Compound; Space group; Theory; Predicted band gap Eg [eV]
cubic V-Mn-Pt-Ga compound VMnPtGa; F-43m, cubic; ML-DFT (r2SCAN); 0.0